Machine-learning estimates, not calculations

[ML-estimated r2SCAN+rVV10] rock-salt LaBi(100) on rhombohedral BaSnF6(11-20) (remark: this method failed a lab check: work of separation): W_sep = 0.6 J m-2
[ML-estimated r2SCAN+rVV10] F-43m AlP(110) on Pnma NdGaO3(110): W_sep = 1.6 J m-2
[ML-estimated r2SCAN+rVV10] orthorhombic AuSn4(010) on cubic YP(100): W_sep = 1 J m-2
[ML-estimated r2SCAN+rVV10] Fm-3m ThSe(100) on Cmcm ZrGe2(010): W_sep = 2.2 J m-2